BaTiSn₃ (I4mm, tetragonal) was studied in ML-r²SCAN, where its average linear thermal expansion coefficient at room temperature equals 15 ×10⁻⁶ K⁻¹.
Ti2S (Pnnm) was studied in ML-r2SCAN, quasi-harmonic to first order, where its average linear CTE at room temperature (r2SCAN) equals 9 ×10⁻⁶ K⁻¹.
LiH (P6̄m2, hexagonal) was studied in ML-r²SCAN, where its average linear thermal expansion coefficient at room temperature equals 29 ×10⁻⁶ K⁻¹.
Within ML-r2SCAN, quasi-harmonic to first order, Y₃Fe₂Si₄ (Amm2, orthorhombic) is found to have an average linear CTE at room temperature (r2SCAN) of 10 ×10⁻⁶ K⁻¹.
Within ML-r2SCAN, quasi-harmonic to first order, Ti₅Ge (Pna2₁, orthorhombic) is found to have an average linear CTE at room temperature (r2SCAN) of 9 ×10⁻⁶ K⁻¹.
Ta3Ir4Fe (P4/mmm) was studied in ML-r2SCAN, quasi-harmonic to first order, where its average linear CTE at room temperature (r2SCAN) equals 7 ×10⁻⁶ K⁻¹.
Zr₃OsP₄ (Pmmm, orthorhombic) was studied in ML-r2SCAN, quasi-harmonic to first order, where its average linear CTE at room temperature (r2SCAN) equals 8 ×10⁻⁶ K⁻¹.
Within ML-r2SCAN, quasi-harmonic to first order, WAlGa (Pnma, orthorhombic) is found to have an average linear CTE at room temperature (r2SCAN) of 8 ×10⁻⁶ K⁻¹.
Within ML-r²SCAN, LaIrC₂ (Amm2, orthorhombic) is found to have an average linear thermal expansion coefficient at room temperature of 7 ×10⁻⁶ K⁻¹.
Within ML-r²SCAN, CuAu₃ (I4/mmm, tetragonal) is found to have an average linear thermal expansion coefficient at room temperature of 18 ×10⁻⁶ K⁻¹.
Lu2RuCu3Si4 (P-4m2) was studied in ML-r2SCAN, quasi-harmonic to first order, where its average linear CTE at room temperature (r2SCAN) equals 11 ×10⁻⁶ K⁻¹.
Within ML-r2SCAN, quasi-harmonic to first order, PrMnNi₄ (P3̄, trigonal) is found to have an average linear CTE at room temperature (r2SCAN) of 12 ×10⁻⁶ K⁻¹.